Compound & Symmetry & Case & Functional & Median speed (heat carriers) [km/s] \\
\hline
Mo2SnZn2O10 & P-1 & absolute temperature 300 K & ML-r2SCAN meta-GGA & 2.46 \\
Ir2AlBa6O12 & P1 & absolute temperature 300 K & ML-r2SCAN meta-GGA & 2.36 \\
ZnMnK4Ge2 & P4mm & absolute temperature 300 K & ML-r2SCAN+rVV10 & 1.81 \\
V2CrO8 & C2/c & absolute temperature 300 K & ML-r2SCAN meta-GGA & 2.83 \\
AlScSe3 & F-43m & absolute temperature 300 K & ML-r2SCAN+rVV10 & 2.25 \\
MoSc2O6 & P42/mnm & absolute temperature 300 K & ML-r2SCAN meta-GGA & 3.78 \\
MoFe6O12 & P-1 & absolute temperature 300 K & ML-r2SCAN meta-GGA & 3.45 \\
Ta3Sb2AsO12 & I41md & absolute temperature 300 K & ML-r2SCAN meta-GGA & 2.73 \\
Sr3YScO6 & R-3c & at 300 K & ML-r2SCAN meta-GGA & 3.20 \\
Cs2Mg2RhSb3O12 & P-4 & at 300 K & ML-r2SCAN meta-GGA & 2.39 \\
potassium trithioantimonate(III) & P213 & absolute temperature 300 K & ML-r2SCAN+rVV10 & 1.75 \\
strontium magnesium tantalate & P-3m1 & absolute temperature 300 K & ML-r2SCAN meta-GGA & 2.79 \\
BaZnGeO4 & P4122 & absolute temperature 300 K & ML-r2SCAN+U & 2.52 \\
LiTc(CO3)2 & P-1 & at 300 K & ML-r2SCAN+U & 3.26 \\
La7InAl7VO24 & Pm & at 300 K & ML-r2SCAN meta-GGA & 3.41 \\
RbKPdTeO5 & Pmmn & at 300 K & ML-r2SCAN+U & 2.70 \\
GaLi3S3 & P21/c & absolute temperature 300 K & ML-r2SCAN meta-GGA & 2.47 \\
CdAlB3P4S & R3m & absolute temperature 300 K & ML-r2SCAN meta-GGA & 3.89 \\
MnBa5S6 & C2/m & absolute temperature 300 K & ML-r2SCAN+U & 2.13 \\
MnBi2SbO6 & P1 & absolute temperature 300 K & ML-r2SCAN+U & 2.07 \\
Zr3O3N2 & Cm & absolute temperature 300 K & ML-r2SCAN meta-GGA & 3.68 \\
AlBiHg3O6 & P21/c & absolute temperature 300 K & ML-r2SCAN meta-GGA & 1.61 \\
Ti3Co4Bi2Sb2 & I4/m & at 300 K & ML-r2SCAN meta-GGA & 2.37 \\
WYbS4F & P21/c & absolute temperature 300 K & ML-r2SCAN meta-GGA & 1.88 \\
CSc2IrO8 & Pm & at 300 K & ML-r2SCAN+U & 3.10 \\
WInO4 & C2/c & absolute temperature 300 K & ML-r2SCAN+U & 2.58 \\
AuW3PrO11 & Immm & absolute temperature 300 K & ML-r2SCAN meta-GGA & 2.07 \\
Cu2Sc2O5 & C2/m & absolute temperature 300 K & ML-r2SCAN meta-GGA & 3.56 \\
Y(ClO4)3 & P63/m & at 300 K & ML-r2SCAN meta-GGA & 2.13 \\
Na3B3WS8 & P-1 & absolute temperature 300 K & ML-r2SCAN+rVV10 & 2.04 \\
Sr6NiBi2O12 & C2/m & at 300 K & ML-r2SCAN+U & 2.70 \\
Ni4Ga4Er9Pr3S28 & P63 & absolute temperature 300 K & ML-r2SCAN meta-GGA & 2.29 \\